# Output of a DFT surrogate for real and hypothetical materials

| formula | method | remark | result |
|---|---|---|---|
| Cd$_x$Mg$_{1-x}$Te (x = 0.3125)–Cd$_{0.3125}$Mg$_{0.6875}$S$_{0.1875}$Te$_{0.8125}$ heterointerface on InSb(110) | ML-HSE06+SOC | this method failed a lab check | valence band step from Cd$_{0.3125}$Mg$_{0.6875}$S$_{0.1875}$Te$_{0.8125}$ to Cd$_{0.3125}$Mg$_{0.6875}$Te 0.00 eV |
| In$_x$Ga$_{1-x}$P (x = 0.5)–GaAs$_{1-x}$P$_x$ (x = 0.8125) heterointerface on In$_{0.375}$Al$_{0.625}$As(001) | ML-HSE06+SOC | this method failed a lab check | valence band step from GaAs$_{0.1875}$P$_{0.8125}$ to In$_{0.5}$Ga$_{0.5}$P -0.28 eV |